These calculated values have been blurred a little, so none is exact

Compound  Space group  Case  Functional  Remark  Result
monoclinic HfO2  -  H interstitial and the Nb-on-Hf substitution side by side  approximate HSE06  -  -1/-2 ionization level above the VBM 4.59 eV
HfZrO4  Pc  1NN complex of W on the Hf sublattice with one Sr atom in place of a host Hf atom, an ordered alloy  approximate HSE06  -  -1/-2 thermodynamic level (from VBM) 4 eV
alpha-GaN  -  Zn at a site normally held by Ga paired with substitutional As on the N site at nearest-neighbour distance  approximate HSE06  As_N–Zn_Ga can rearrange into a lower defect  ε(+1/0) above the valence band maximum 0.29 eV
monoclinic ZrO2  P21/c  complex of Sr on the Zr sublattice and the Sr-on-Zr substitution at nearest-neighbour separation  approximate HSE06  the host may rearrange around Sr_Zr–Sr_Zr(0); the host may rearrange around Sr_Zr–Sr_Zr(-2)  0/-2 charge-state transition energy above the VBM 1.57 eV
β-Si3N4  -  O substituting for N  approximate HSE06  the host may rearrange around O_N(-1)  transition level above valence band (+1/-1) 3.65 eV
β-Ga2O3  -  1NN complex of the Ga vacancy with the H interstitial  approximate HSE06  the host may rearrange around v_Ga–H_i(+1); v_Ga–H_i can rearrange into a lower defect  transition level above valence band (+1/-1) 1.38 eV
3C-SiC  F-43m  1NN complex of the Si monovacancy with a vacancy left by a missing Si atom  approximate HSE06  v_Si–v_Si(0) can rearrange into a lower defect; v_Si–v_Si(-2) can rearrange into a lower defect  transition level above valence band (0/-2) 1.66 eV
wurtzite AlN  -  nearest-neighbour configuration of a single Zr atom replacing Al and a single B atom replacing Al  approximate HSE06  some electrons of B_Al–Zr_Al(-2) may be the host's own  ε(-1/-2) − E_V 5.11 eV
α-Al2O3  -  C on O's site next to Y on Al's site  approximate HSE06  the host may rearrange around C_O–Y_Al(+2)  thermodynamic charge transition level (+2/+1) from the valence band 2.78 eV